Compound	Symmetry	Theory	Estimated band-gap energy [eV]
triclinic Na₂Fe(CO₃)₂	P1̄	ML-HSE06	3.96
rhombohedral Ba₁₀Pa₅Sb₆P₉	R3̄	ML-HSE06	0.66
monoclinic Bi₂MnHfS₆	C2/m	ML-HSE06	1.83
orthorhombic V₂W₂O₁₁	Pnma	ML-HSE06	2.88
Y12Si2Se3S4N3	P21/m	ML-HSE06	0.00
TlCrO3	P1	ML-HSE06	1.42
monoclinic Na₂AuH₃	C2/c	ML-HSE06	1.83
tetragonal La₃Sc₂In₂BO₁₂	I4₁/acd	ML-HSE06	4.62
Ca4PdN2	Cmcm	ML-HSE06	0.00
tetragonal Zn₃MnS₄	I4̄2m	ML-GW (G₀W₀@r2SCAN)	3.47
orthorhombic KNaMnO₂	Cccm	ML-HSE06	2.58
trigonal BaMnCr₂O₈	P3̄m1	ML-HSE06	2.72